Approximate values from a learned model for known or invented materials:

With ML-r2SCAN+rVV10 with HSE06 band edges, we obtain for a Mg(10-10) contact on Lu2O3(110) (remark: this method failed a lab check) a φBn of 1.2 eV.

With ML-r2SCAN+rVV10 with HSE06 band edges, we obtain for monolayer GaS on a Zn(0001) electrode (remark: this method failed a lab check) a φBn of 0.6 eV.